Machine-learning estimates, not calculations

Ce(111) on MoN(0001) (δ-MoN structure)
functional: ML-predicted r2SCAN+rVV10
remark: this method has passed no lab check, and failed one on pairs that react
work of separation W_sep: 4.15 J/m2

Y2C(0001)/LaZn5(0001) stack
functional: ML-predicted r2SCAN+rVV10
work of separation W_sep: 2.57 J/m2

InP(110)/BeSe(110) stack
functional: ML-predicted r2SCAN+rVV10
work of separation W_sep: 0.29 J/m2

Al(111)/ZrSi2(001) stack
functional: ML-predicted r2SCAN+rVV10
work of separation W_sep: 2.08 J/m2

F-43m ScPtSb(110) on Pnma SnSe(100)
functional: ML-predicted r2SCAN+rVV10
work of separation W_sep: 0.97 J/m2

TaRu(101)/TiO2(100) [P42/mnm] stack
functional: ML-predicted r2SCAN+rVV10
remark: this method failed a lab check: work of separation
work of separation W_sep: 2.75 J/m2

CoB(210)/W2B(001) stack
functional: ML-predicted r2SCAN+rVV10
work of separation W_sep: 5.61 J/m2

Ti5Al2C3(0001)/CaAg(001) stack
functional: ML-predicted r2SCAN+rVV10
work of separation W_sep: 2.2 J/m2

Fd-3m Pd13Te3(111) on P6/mmm YCu5(0001)
functional: ML-predicted r2SCAN+rVV10
work of separation W_sep: 3.71 J/m2

TaRu(101)/ZnSb2O6(100) stack
functional: ML-predicted r2SCAN+rVV10
remark: this method failed a lab check: work of separation
work of separation W_sep: 4.45 J/m2

Al(001) on BaWO4(001) (scheelite structure)
functional: ML-predicted r2SCAN+rVV10
remark: this method failed a lab check: a work of adhesion's change between two substrates
work of separation W_sep: 0.64 J/m2

ScPt(110)/Hf3AlN(001) stack
functional: ML-predicted r2SCAN+rVV10
work of separation W_sep: 2.87 J/m2